Formula, Symmetry, Method, Mean electron effective mass [electron masses]
triclinic Cr2O8Sr3, "P1, #1", ML-HSE06 with spin-orbit coupling where it matters, 6
Mg2FeGaAl2O8, P2221, ML-r²SCAN, 16
Al7FeSn4O16, P-1, ML-r2SCAN+U, 3
monoclinic LaN6Pa3, "P2_1/m, #11", ML-r²SCAN, 1.4
tetragonal CuF8Na3, "P4/nmm, #129", ML-r²SCAN, 2.6
orthorhombic CCoO3, "Pnma, #62", ML-r2SCAN+U, 17
triclinic Cu5NaS8V2, "P-1, #2", ML-r²SCAN, 6
monoclinic Cl6HgPt, "C2, #5", ML-r2SCAN+rVV10, 2.4